compound & symmetry & method & remark & result \\
\hline
ordered ErTe0.5Se2.5 & No. 63 & ML-r²SCAN+D4 & 4f levels left out & estimated Eg 0.16 eV \\
Ir(001) on KMgF3(110) (cubic perovskite structure) & - & ML-r²SCAN+rVV10 & this method failed a lab check & work of separation W_sep 0.69 J/m² \\